{"formula": "MgHoCsTe3", "sg": "Cmcm", "case": "Cs-site vacancy", "xc": "ML-DFT-HSE06", "remark": "further charges may be stable; 4f levels left out", "(0/−1) thermodynamic transition level above the valence band edge [eV]": 0.1}
{"formula": "Al0.625Ga0.375As0.125Sb0.875/In0.625Ga0.375P heterojunction on GaSb(001)", "xc": "ML-HSE06 with spin–orbit coupling", "remark": "this method failed a lab check", "valence band lineup (Al0.625Ga0.375As0.125Sb0.875 measured from In0.625Ga0.375P) [eV]": 0.3}
{"formula": "TiCoBi2O6", "sg": "P2_1/c", "xc": "ML-r2SCAN+U", "B0 [GPa]": 153}
{"formula": "(112)-oriented PaYGe2O8 surface", "sg": "I-4m2", "xc": "ML-DFT-r2SCAN", "ionization potential (IP) [eV]": 6.9}
{"formula": "Sr2MgZn4V3", "sg": "P-4m2", "xc": "ML-DFT-r2SCAN", "unscreened plasma frequency [eV]": 2.1}
{"formula": "Mo2Sr3Se3O15", "sg": "P-6m2", "xc": "ML-DFT-r2SCAN", "B0 [GPa]": 54}
{"formula": "(301)-oriented TiZr2B2 surface", "sg": "P4/mbm", "xc": "ML-DFT-r2SCAN", "surface energy γ [J m-2]": 2.4}
{"formula": "InYGe", "sg": "P6_3/mmc", "xc": "ML-DFT-r2SCAN", "room-temperature resistivity [micro-ohm cm]": 47}
{"formula": "HgLiNaTe2", "sg": "P3m1", "xc": "ML-r2SCAN+rVV10", "shear modulus of elasticity [GPa]": 12}
{"formula": "Cu4O9P2", "sg": "P-1", "xc": "ML-DFT-r2SCAN", "E_f [eV per atom]": -1.6}
{"formula": "NbTb3O7", "sg": "Cmcm", "xc": "ML-DFT-r2SCAN", "shear modulus of elasticity [GPa]": 92}
{"formula": "RhPd4Pt5", "sg": "Cmmm", "case": "(011) surface", "xc": "ML-DFT-r2SCAN", "work function Φ [eV]": 5.1}